These calculated values have been blurred a little, so none is exact.

The approximate HSE06 + SOC number for the valence band offset ΔEv (positive if lower in the second layer) of In0.125Al0.125Ga0.75As/In0.4375Al0.5625As0.0625P0.9375 on GaAs(001) is 0.8 eV.
What does approximate r²SCAN give for the E_seg,min of Au in W at 450 K? -2.33 eV.
In the case of Li(110) on V-ended V2AlC(0001) (211 MAX structure), the work of separation W_sep from approximate r²SCAN+rVV10 is 1.9 J m-2.
The approximate HSE06 + SOC data give the conduction band offset ΔEc (positive if lower in the first layer) for a Cd0.625Zn0.375S/Hg0.0625Zn0.75Mg0.1875S heterostructure (substrate: ZnSe(001)) as 0.4 eV.
For the E(Si site, 3rd atomic layer of Si) − E(main interface site) of Al replacing Ge or Si at the interface between Si0.5Ge0.5 and the Si(110) substrate (1.19 x 10^14 cm^-2) (remark: the alloy is an ordered stand-in), approximate r²SCAN yields about 0.29 eV.
Question: For interstitial hydrogen at the interface of germanium grown on (110)-oriented silicon (1.59 x 10^14 cm^-2), what is the energy difference, interstitial in the Ge interior minus principal interface site in approximate HSE06? Answer: about -0.06 eV.
In this work, the segregation energy from bulk Ge for interstitial Li at the Ge/Si0.25Ge0.75(001) interface (1.59 x 10^14 cm^-2) (remark: the alloy is an ordered stand-in) at the approximate r²SCAN level is about -0.1 eV.
The approximate PBE0 functional places the (+1/0) thermodynamic transition level above the valence band edge for S_O in alpha-quartz GeO2 at about 2.0 eV.
The entry for the Mg_Hf-Ti_Hf complex in m-HfO2 records the approximate HSE06 metastable (0/−1) thermodynamic transition level above the valence band edge as 1.6 eV.
